Output of a DFT surrogate for known or invented materials (not simulated directly)

Rh3Bi12Cl2 in Fddd / ML-r²SCAN+rVV10 / DOS(EF) (with SOC) 0.27 per eV per atom
Sc3OsO in Im-3m / ML-r2SCAN / C11 213 GPa